Neural-network predictions for real and hypothetical materials.

1. film of HfS3(001) on WS2(0001): ML-r²SCAN+rVV10 with HSE06 band edges hole barrier from HfS3 into WS2 -1.27 eV
2. film of ZnSe(110) on LaCuOSe(102): ML-r²SCAN+rVV10 with HSE06 band edges hole barrier from ZnSe into LaCuOSe -0.80 eV
3. film of LaOCl(001) on ZnF2(100): ML-r²SCAN+rVV10 with HSE06 band edges hole barrier from LaOCl into ZnF2 2.11 eV
4. film of Zn2V2O7(110) on TeO3(11-20): ML-r²SCAN+rVV10 with HSE06 band edges hole barrier from Zn2V2O7 into TeO3 1.13 eV
5. film of LiF(100) on Ag2MoO4(110): ML-r²SCAN+rVV10 with HSE06 band edges hole barrier from LiF into Ag2MoO4 -2.90 eV
6. film of TiPtSn(110) on TlBr(110): ML-r²SCAN+rVV10 with HSE06 band edges hole barrier from TiPtSn into TlBr 1.51 eV
7. I4/mmm Bi2O2Se(103) on P4mm PbTiO3(100): ML-r²SCAN+rVV10 with HSE06 band edges hole barrier from Bi2O2Se into PbTiO3 0.66 eV
8. film of As2Te3(001) on Sr2B2O5(001): ML-r²SCAN+rVV10 with HSE06 band edges hole barrier from As2Te3 into Sr2B2O5 2.50 eV
9. film of GaP(110) on MgTi2O5(001): ML-r²SCAN+rVV10 with HSE06 band edges hole barrier from GaP into MgTi2O5 2.73 eV
10. Fm-3m NaH(100) on C2/c BiVO4(010): ML-r²SCAN+rVV10 with HSE06 band edges hole barrier from NaH into BiVO4 1.24 eV
11. film of KBr(100) on Mg3Sb2(0001): ML-r²SCAN+rVV10 with HSE06 band edges hole barrier from KBr into Mg3Sb2 -4.25 eV
12. film of Sc4C3(110) on SrTiO3(110): ML-r²SCAN+rVV10 with HSE06 band edges hole barrier from Sc4C3 into SrTiO3 3.42 eV
13. P-43n Ag3PO4(110) on I4/mmm Bi2O2Se(101): ML-r²SCAN+rVV10 with HSE06 band edges hole barrier from Ag3PO4 into Bi2O2Se -0.53 eV
14. film of Ar(110) on In6WO12(12-3-1), coincidence cell 2: ML-r²SCAN+rVV10 with HSE06 band edges hole barrier from Ar into In6WO12 -3.37 eV
15. film of cubic HfO2(110) on TbN(100): ML-r²SCAN+rVV10 with HSE06 band edges (remark: 4f levels left out) hole barrier from HfO2 into TbN -2.23 eV
16. film of CaSe(100) on Li2S(111): ML-r²SCAN+rVV10 with HSE06 band edges hole barrier from CaSe into Li2S 0.73 eV
17. F-43m ScNiSb(110) on P2/c Lu2WO6(001): ML-r²SCAN+rVV10 with HSE06 band edges hole barrier from ScNiSb into Lu2WO6 4.14 eV
18. film of CdZnTe2(112) [zincblende (110)] on Ba2ZrO4(001): ML-r²SCAN+rVV10 with HSE06 band edges hole barrier from CdZnTe2 into Ba2ZrO4 1.51 eV
19. film of PbSe(100) on AgInO2(01-12): ML-r²SCAN+rVV10 with HSE06 band edges hole barrier from PbSe into AgInO2 1.38 eV
20. film of TlBiS2(0001) on CuGaS2(110): ML-r²SCAN+rVV10 with HSE06 band edges hole barrier from TlBiS2 into CuGaS2 1.04 eV
21. film of Sr2PdO3(001) on trigonal SiO2(10-10): ML-r²SCAN+rVV10 with HSE06 band edges hole barrier from Sr2PdO3 into SiO2 2.34 eV
22. film of Ba3P2O8(0001) on CaB2O4(001): ML-r²SCAN+rVV10 with HSE06 band edges hole barrier from Ba3P2O8 into CaB2O4 0.72 eV
23. Fm-3m NaCl(100) on I4/mmm Ca2ZnN2(001), fit 2: ML-r²SCAN+rVV10 with HSE06 band edges hole barrier from NaCl into Ca2ZnN2 -4.43 eV
24. film of K3Bi(10-10) on SrTiN2(001): ML-r²SCAN+rVV10 with HSE06 band edges hole barrier from K3Bi into SrTiN2 0.59 eV
25. film of RbBr(100) on BaS(100): ML-r²SCAN+rVV10 with HSE06 band edges hole barrier from RbBr into BaS -1.65 eV
26. film of cubic SrZrO3(110) on CuBSe2(101): ML-r²SCAN+rVV10 with HSE06 band edges hole barrier from SrZrO3 into CuBSe2 -2.71 eV
27. film of AlAs(110) on TaBO4(100): ML-r²SCAN+rVV10 with HSE06 band edges hole barrier from AlAs into TaBO4 3.50 eV
28. film of RbI(100) on Sr2TiO4(001): ML-r²SCAN+rVV10 with HSE06 band edges hole barrier from RbI into Sr2TiO4 -0.80 eV
29. film of YAlO3(001) on zinc-blende BN(110): ML-r²SCAN+rVV10 with HSE06 band edges hole barrier from YAlO3 into BN -2.13 eV
30. film of MgO(100) on Ba2OTe(001): ML-r²SCAN+rVV10 with HSE06 band edges hole barrier from MgO into Ba2OTe -1.72 eV
31. film of BP(110) on KLuS2(10-14): ML-r²SCAN+rVV10 with HSE06 band edges hole barrier from BP into KLuS2 0.72 eV
32. film of trigonal SiO2(10-10) on AgCl(110): ML-r²SCAN+rVV10 with HSE06 band edges hole barrier from SiO2 into AgCl -2.34 eV